Machine-learning estimates, not calculations

{"compound": "AlTi4N3 (0001)/nickel titanate (0001) stack", "method": "estimated r2SCAN+rVV10", "remark": "this method failed a lab check: work of separation", "work of separation [J/m²]": 4.23}
{"compound": "Pm-3n Nb3Au(100) on I-42m Cu2CdGeSe4(001)", "method": "estimated r2SCAN+rVV10", "remark": "this method failed a lab check: work of separation", "work of separation [J/m²]": 2.42}
{"compound": "Zr3GeO8 (001)/Ba2HfS4 (001) stack", "method": "estimated r2SCAN+rVV10", "work of separation [J/m²]": 0.82}
{"compound": "zirconium monosulfide (001)/calcium selenide (100) stack", "method": "estimated r2SCAN+rVV10", "remark": "this method failed a lab check: work of separation", "work of separation [J/m²]": 0.43}
{"compound": "cubic carbon (110)/lanthanum lutetium oxide (001) stack", "method": "estimated r2SCAN+rVV10", "work of separation [J/m²]": 2.53}
{"compound": "tantalum diantimonide (20-1)/palladium monogermanide (011) stack", "method": "estimated r2SCAN+rVV10", "work of separation [J/m²]": 1.54}
{"compound": "NbGa3 (101)/niobium diarsenide (001) stack", "method": "estimated r2SCAN+rVV10", "work of separation [J/m²]": 2.6}
{"compound": "tin monoxide (001)/PZT 50/50 (100) [perovskite (110)] stack", "method": "estimated r2SCAN+rVV10", "work of separation [J/m²]": 0.5}
{"compound": "Pcca BiGaO3(010) on R-3 ZnPtF6(01-12)", "method": "estimated r2SCAN+rVV10", "work of separation [J/m²]": 0.43}
{"compound": "gallium (100)/bismuth telluride (0001) stack", "method": "estimated r2SCAN+rVV10", "remark": "this method failed a lab check: work of separation", "work of separation [J/m²]": 0.45}
{"compound": "Pm-3m CuAu3(100) on Pnnm Bi2O2S(110)", "method": "estimated r2SCAN+rVV10", "remark": "this method failed a lab check: work of separation", "work of separation [J/m²]": 1.03}
{"compound": "silver (111)/NaHoS2 (10-11) stack", "method": "estimated r2SCAN+rVV10", "remark": "this method failed a lab check: work of separation", "work of separation [J/m²]": 0.8}
{"compound": "InGaSb2 (100) [zincblende (110)]/silver indium oxide (01-12) stack", "method": "estimated r2SCAN+rVV10", "work of separation [J/m²]": 0.67}
{"compound": "Fm-3m LaMg3(111) on P63/mmc LiO(0001)", "method": "estimated r2SCAN+rVV10", "remark": "this method failed a lab check: work of separation", "work of separation [J/m²]": 6.26}
{"compound": "Pm-3m FeCo(110) on C2/m MgV2O6(10-1)", "method": "estimated r2SCAN+rVV10", "remark": "this method failed a lab check: work of separation", "work of separation [J/m²]": 1.69}
{"compound": "Pt3Si (110)/barium germanate (001) stack", "method": "estimated r2SCAN+rVV10", "remark": "this method failed a lab check: work of separation", "work of separation [J/m²]": 1.18}
{"compound": "iron diphosphide (101)/copper cadmium tin sulfide (001) stack", "method": "estimated r2SCAN+rVV10", "work of separation [J/m²]": 0.94}
{"compound": "tantalum digermanide (0001)/SrNb4O6 (001) stack", "method": "estimated r2SCAN+rVV10", "work of separation [J/m²]": 1.62}
{"compound": "NbAu2 (11-20)/molybdenum monoboride (001) stack", "method": "estimated r2SCAN+rVV10", "work of separation [J/m²]": 3.96}
{"compound": "titanium diselenide (0001)/magnesium diboride (0001) stack", "method": "estimated r2SCAN+rVV10", "work of separation [J/m²]": 1.39}
{"compound": "CuRhO2 (10-14)/cubic zinc sulfide (110) stack", "method": "estimated r2SCAN+rVV10", "work of separation [J/m²]": 1.05}
{"compound": "Cmcm ScGe(010) on P-1 CaGe2O5(100)", "method": "estimated r2SCAN+rVV10", "remark": "this method failed a lab check: work of separation", "work of separation [J/m²]": 2.11}
{"compound": "Ca3VN3 (001)/sodium oxide (110) stack", "method": "estimated r2SCAN+rVV10", "work of separation [J/m²]": 1.25}
{"compound": "P21/m TaSe3(001) on Pn-3m Ag2O(100)", "method": "estimated r2SCAN+rVV10", "remark": "this method failed a lab check: work of separation", "work of separation [J/m²]": 0.93}